the SiGe (Ge fraction 0.5625)/Al$_{0.625}$Ga$_{0.375}$As$_{0.4375}$Sb$_{0.5625}$ heterojunction, (110) orientation, at the in-plane lattice constant of GaAs was studied in ML-HSE06 with spin–orbit coupling (remark: this method failed a lab check), where its hole barrier from the first layer into the second equals -0.17 eV.
Within ML-HSE06 with spin–orbit coupling, the In$_{0.25}$Al$_{0.1875}$Ga$_{0.5625}$N/MgZnO (Mg fraction 0.1875) heterojunction, (0001) orientation, at the in-plane lattice constant of ZnO (remark: this method failed a lab check) is found to have a hole barrier from the first layer into the second of 0.17 eV.
the InGaP (In fraction 0.3125)/InGaAs (In fraction 0.4375) heterojunction, (110) orientation, at the in-plane lattice constant of AlAs$_{0.8125}$P$_{0.1875}$ was studied in ML-HSE06 with spin–orbit coupling (remark: this method failed a lab check), where its hole barrier from the first layer into the second equals -0.68 eV.
Within ML-HSE06 with spin–orbit coupling, the In$_{0.25}$Ga$_{0.75}$As$_{0.125}$Sb$_{0.875}$/Al$_{0.125}$Ga$_{0.875}$As$_{0.1875}$Sb$_{0.8125}$ heterojunction, (001) orientation, at the in-plane lattice constant of GaSb (remark: this method failed a lab check) is found to have a hole barrier from the first layer into the second of 0.08 eV.
the Al$_{0.3125}$Ga$_{0.6875}$N$_{0.5625}$P$_{0.4375}$/aluminum phosphide heterojunction, (001) orientation, at the in-plane lattice constant of AlP was studied in ML-HSE06 with spin–orbit coupling (remark: this method failed a lab check), where its hole barrier from the first layer into the second equals 0.37 eV.
Al0.375Ga0.625N/Cd0.0625Zn0.9375O on InN(0001) was studied in ML-HSE06 with spin–orbit coupling (remark: this method failed a lab check), where its hole barrier from the first layer into the second equals -0.07 eV.
the In$_{0.5}$Al$_{0.375}$Ga$_{0.125}$As/AlAsSb (Sb fraction 0.875) heterojunction, (001) orientation, at the in-plane lattice constant of InP was studied in ML-HSE06 with spin–orbit coupling (remark: this method failed a lab check), where its hole barrier from the first layer into the second equals -0.57 eV.
the magnesium sulfide/AlGaAs (Al fraction 0.1875) heterojunction, (110) orientation, at the in-plane lattice constant of InP was studied in ML-HSE06 with spin–orbit coupling (remark: this method failed a lab check), where its hole barrier from the first layer into the second equals -2.29 eV.